Estimates, from a fitted model

Columns: ML-estimated melting temperature T_m [K]; ML-estimated volume per atom [Å³/atom]; ML-estimated thermal expansion coefficient [10⁻⁶/K]
SbF5 | 374, 15.06, 26.0
Nb₂As₀.₃₉S₀.₆₁C | 2505, 13.89, 8.2
Co1 In1 Rh2 (I4/mmm) | 1478, 14.57, 12.3
Ga1 Ir2 (Fd-3m) | 1713, 14.40, 8.9
Cs4HgF6 | 819, 24.1, 26.6
Al1 Cu5 (P6/mmm) | 1266, 12.33, 15.9
Sn1 Zr1 | 1942, 22.4, 10.4
Ag1 Co1 S2 (R-3m) | 1264, 17.02, 9.7